Compound & Symmetry & Functional & T$_{Debye}$ [K] \\
\hline
Bi2BrErO4 & P4/mmm & ML-r2SCAN & 285 \\
WIn$_{2}$O$_{3}$ & No. 148 & ML-r2SCAN & 223 \\
InCa$_{3}$As$_{3}$ & No. 62 & ML-r²SCAN+rVV10 & 301 \\
AuRhC$_{4}$ & No. 79 & ML-r²SCAN+rVV10 & 361 \\
Pt$_{3}$YSc$_{2}$ & No. 71 & ML-r2SCAN & 245 \\
PdCa$_{2}$SrN$_{4}$ & No. 166 & ML-r2SCAN & 423 \\
Co$_{2}$Sc$_{2}$Ge$_{2}$C & No. 12 & ML-r2SCAN & 471 \\
In$_{3}$NiLa$_{4}$ & No. 25 & ML-r2SCAN & 170 \\
V$_{3}$Ti$_{3}$Sc$_{9}$SbO$_{36}$ & No. 9 & ML-r2SCAN & 538 \\
C$_{32}$H$_{20}$Cl$_{4}$V$_{2}$N$_{2}$O$_{8}$ & No. 12 & ML-r²SCAN+rVV10 & 264 \\
Ag$_{2}$VBa$_{4}$ & No. 12 & ML-r2SCAN & 121 \\
Zn$_{9}$Ag$_{6}$AsPd$_{54}$ & No. 160 & ML-r2SCAN & 269 \\